Surrogate-model predictions

surrogate r2SCAN+rVV10 run on SrTl(100)/NaBiO3(0001) stack (remark: this method failed a lab check: work of separation) finished: ideal work of separation = 3.99 J/m²
surrogate r2SCAN+rVV10 run on ZrTe(10-11)/V(110) stack finished: ideal work of separation = 3.27 J/m²
surrogate r2SCAN+rVV10 run on Ca2PI(10-14)/LiBr(100) stack finished: ideal work of separation = 0.39 J/m²
surrogate r2SCAN+rVV10 run on Os(0001)/Mg3Sb2(0001) stack (remark: this method failed a lab check: work of separation) finished: ideal work of separation = 1.8 J/m²